Output of a DFT surrogate for materials that may not exist.

With ML-r2SCANh, we obtain for monoclinic Nd3Cr3Se4S2O3 (C2/m) a high-frequency dielectric constant ε∞ of 8.0.
Calculations on monoclinic Rb3LiPtO4 (Cm) with ML-r2SCAN meta-GGA yield a mh* of 13.2 m₀.
Calculations on a neutral oxygen vacancy (V_O) in fayalite (Fe2SiO4) (O-rich chemical potentials) with ML-r2SCAN+U yield an E_form of 5.48 eV.
Calculations on an orthorhombic Sr2CoO3(101) slab (Immm) (from the bulk band edges) with ML-r2SCAN meta-GGA yield an IP of 2.41 eV.
With ML-r2SCAN+rVV10 with HSE06 band edges, we obtain for the calcium zirconate (100) (Pnma)/CdZnTe2(112) (P-4m2) [zincblende (110)] interface an Ev(CaZrO3) - Ev(CdZnTe2) of -2.91 eV.
Calculations on TlICl2 (R-3m) with ML-r2SCAN meta-GGA yield a r2SCAN high-frequency relative permittivity of 4.14.
Calculations on the TaN-terminated ditantalum nitride (10−11)/iridium(001) interface with ML-r2SCAN+rVV10 (remark: this method failed a lab check) yield a separation work of 4.43 J/m².
With ML-r2SCAN meta-GGA, we obtain for a-GaO0.83N0.447 (remark: a learned potential made the glass) a predicted E_gap (incl. tail states) of 2.32 eV.
With ML-r2SCAN meta-GGA, we obtain for an orthorhombic La2YbH8(114) slab (Immm) a surface energy γ of 0.78 J/m².
Calculations on ML bismuth oxybromide/tin(100) with ML-r2SCAN+rVV10 with HSE06 band edges (remark: this method failed a lab check) yield an electron barrier height of -0.33 eV.
Calculations on a-Lu0.66Si0.26B0.08O0.919N0.474 with ML-r2SCAN+rVV10 (remark: a learned potential made the glass) yield a density of 7.50 g/cc.
With ML-HSE06+D3, we obtain for monoclinic Cu2BeSiTe4 (Pc) a high-frequency dielectric constant ε∞ of 9.0.
Calculations on amorphous 71ZnO–29In2O3 (mol%) with ML-r2SCAN meta-GGA (remark: a learned potential made the glass) yield an ε(0) of 14.4.
Calculations on orthorhombic Nb2WO8 (Cmm2) with ML-r2SCAN meta-GGA yield a predicted energy gap of 2.02 eV.
With ML-r2SCAN+rVV10, we obtain for monolayer BiOI on PdBi2 an ideal work of separation (unrelaxed) of 0.29 J/m².
With ML-r2SCAN meta-GGA, we obtain for triclinic SrPbGeO5 (P-1) a shear elastic modulus of 40.4 GPa.
With ML-r2SCAN on a learned potential's paths, we obtain for barium vacancy (V_Ba) diffusion in tetragonal BaO2 (I4/mmm) (ion charge: 2, path: the easiest) an activation barrier for hopping of 1.16 eV.
Calculations on a MoIr3/aluminum phosphide (001) stack with ML-r2SCAN meta-GGA yield an interfacial energy σ of 1.12 J/m².
Calculations on monoclinic C5H6ClN3 (P21/c) with ML-r2SCAN+rVV10 yield a mh* of 5.8 m₀.
With an ML model of a dielectric-dependent hybrid + spin-orbit coupling, we obtain for the potassium tantalate/sodium tantalate heterojunction on CaZrO3(001) (remark: this method failed a lab check) an Ev(KTaO3) - Ev(NaTaO3) of 0.03 eV.
With ML-r2SCAN meta-GGA, we obtain for hexagonal NbNTa (P63/mmc) an enthalpy of formation of -0.97 eV/atom.
Calculations on a triclinic InGe2O6(110) slab (P-1) (from the bulk band edges) with ML-HSE06 hybrid DFT yield an IP of 8.57 eV.
With ML-HSE06 hybrid DFT, we obtain for cobaltomenite (CoSeO3·2H2O) a high-frequency dielectric constant ε∞ of 2.92.
With ML-r2SCAN meta-GGA, we obtain for the (001) surface of PrIr2Ga2 (I4/mmm) an electron work function of 2.57 eV.